Q: What does ML-DFT (r2SCAN) give for Li4(OBr)3Cl [P21/m]?
A: The effective mass of holes is 2.32 m0.

Task: estimate the ML-r2SCAN+rVV10, averaged at 300 K result for monoclinic AgF$_{3}$Hg$_{2}$ [No. 12].
Answer: average hole effective mass 1.49 m0

Q: What does ML-DFT (r2SCAN) give for monoclinic Cs$_{2}$O$_{3}$RbY [No. 12]?
A: The effective mass of holes is 5.3 m0.

Q: What does ML-r2SCAN+rVV10 give for rhombohedral Br$_{3}$InTl$_{2}$ [No. 167]?
A: The effective mass of holes is 0.39 m0.

Q: What does ML-r2SCAN+U give for FePtInO5 [Cc]?
A: The effective mass of holes is 3.17 m0.

Task: estimate the ML-r2SCAN+rVV10 result for triclinic CsPbRbS$_{3}$ [No. 2].
Answer: effective mass of holes 3.9 m0

Task: estimate the ML-r2SCAN+rVV10 result for Mg12CdHg2S15 [C2].
Answer: effective mass of holes 1.99 m0

Q: What does ML-HSE06+SOC give for tetragonal AgAsGa$_{2}$Se$_{2}$ [No. 119]?
A: The effective mass of holes is 0.59 m0.

Task: estimate the ML-r2SCAN+rVV10 result for orthorhombic HoO$_{14}$P$_{4}$Rb$_{2}$Y [No. 43].
Answer: effective mass of holes 14.0 m0

Q: What does ML-r2SCAN+rVV10 give for orthorhombic As$_{2}$GeK$_{2}$S$_{8}$Sn [No. 19]?
A: The effective mass of holes is 3.9 m0.

Q: What does ML-r2SCAN+U give for trigonal Ca$_{7}$Mn$_{5}$O$_{12}$ [No. 156]?
A: The effective mass of holes is 10.1 m0.

Task: estimate the ML-r2SCAN+rVV10 result for C20H14I2Ru4O2 [I222].
Answer: effective mass of holes 8.1 m0

Task: estimate the ML-r2SCAN+U result for orthorhombic La$_{2}$O$_{5}$Sm [No. 55].
Answer: effective mass of holes 3.7 m0

Task: estimate the ML-HSE06 with spin-orbit coupling where it matters, averaged at 300 K result for Fr2SrCdAt6 [P-3m1].
Answer: average hole effective mass (HSE06) 0.88 m0

Q: What does ML-DFT (r2SCAN) give for monoclinic Ba$_{2}$O$_{8}$RbRuSr$_{3}$ [No. 6]?
A: The effective mass of holes is 10.9 m0.

Q: What does ML-DFT (r2SCAN) give for rhombohedral BCs$_{3}$Se$_{3}$ [No. 167]?
A: The effective mass of holes is 4.4 m0.

Q: What does ML-DFT (r2SCAN) give for Ba2SiGeAs4 [P21/c]?
A: The effective mass of holes is 0.73 m0.

Q: What does ML-DFT (r2SCAN) give for monoclinic Gd$_{7}$Mo$_{12}$O$_{48}$Sc [No. 8]?
A: The effective mass of holes is 20.6 m0.

Task: estimate the ML-r2SCAN+rVV10 result for Ni14F14O2S2 [P-1].
Answer: effective mass of holes 5.1 m0

Task: estimate the ML-DFT (r2SCAN) result for tetragonal Li$_{4}$MgN$_{2}$ [No. 141].
Answer: effective mass of holes 2.57 m0

Task: estimate the ML-DFT (r2SCAN) result for C12H13ClO [Cc].
Answer: effective mass of holes 9.9 m0

Task: estimate the ML-r2SCAN+U result for rhombohedral CaF$_{6}$Mn [No. 148].
Answer: effective mass of holes 12.0 m0

Task: estimate the ML-HSE06 with spin-orbit coupling where it matters, averaged at 300 K, over all directions result for rhombohedral AsInTeZn [No. 160].
Answer: average hole effective mass (HSE06) 0.36 m0

Task: estimate the ML-DFT (r2SCAN) result for Na2CuSi4O10 [P-1].
Answer: effective mass of holes 20.1 m0

Task: estimate the ML-r2SCAN+U+rVV10 result for triclinic CoF$_{6}$K [No. 2].
Answer: effective mass of holes 8.1 m0

Task: estimate the ML-r2SCAN+rVV10 result for InSbSi2Te6 [R3].
Answer: effective mass of holes 0.69 m0

Q: What does ML-DFT (r2SCAN) give for orthorhombic Bi$_{3}$O$_{12}$Rh$_{5}$ [No. 19]?
A: The effective mass of holes is 5.8 m0.

Task: estimate the ML-r2SCAN+rVV10 result for triclinic PF$_{3}$·2HF [No. 1].
Answer: effective mass of holes 5.2 m0

Task: estimate the ML-r2SCAN+U result for hexagonal As$_{3}$ClCo$_{5}$O$_{12}$ [No. 176].
Answer: effective mass of holes 7.2 m0

Task: estimate the ML-r2SCAN+rVV10 result for Cs2Mg2US6 [C2/m].
Answer: effective mass of holes 2.12 m0

Q: What does ML-HSE06 with spin-orbit coupling where it matters, averaged at 300 K, over all directions give for SrCd2O3 [Immm]?
A: The average hole effective mass (HSE06) is 0.91 m0.

Task: estimate the ML-r2SCAN+rVV10 result for C10H10BrF6N2Nb [P21/c].
Answer: effective mass of holes 7.4 m0